Calculated results with some random noise added

rutile GeO<sub>2</sub> (space group P4<sub>2</sub>/mnm), interstitial gold (Au<sub>i</sub>) diffusion, singly positive by approximate r²SCAN => migration barrier E<sub>m</sub> in the [0 0 1] direction 0.21 eV
orthorhombic NiSi (space group Pnma), vacancy-assisted diffusion of substitutional germanium on nickel sites by approximate r²SCAN => migration barrier E<sub>m</sub> in the [0 1 0] direction 2.71 eV